Surrogate-model predictions

TaN(10-10) (P-6m2) on LaOF(001) (P4/nmm) by ML-r2SCAN+rVV10 (remark: this method failed a lab check: work of separation) → ideal work of separation (W<sub>sep</sub>) 1.07 J/m²
HgIn(10-14) (R-3m) on SrHfO<sub>3</sub>(010) (Pnma) by ML-r2SCAN+rVV10 (remark: this method failed a lab check: work of separation) → ideal work of separation (W<sub>sep</sub>) 0.77 J/m²
LiPd(0001) (P-6m2) on B(11-20) (R-3m) by ML-r2SCAN+rVV10 (remark: this method failed a lab check: work of separation) → ideal work of separation (W<sub>sep</sub>) 2.81 J/m²
VH<sub>2</sub>(111) (Fm-3m) on Ti(10-11) (P6<sub>3</sub>/mmc) by ML-r2SCAN+rVV10 → ideal work of separation (W<sub>sep</sub>) 3.96 J/m²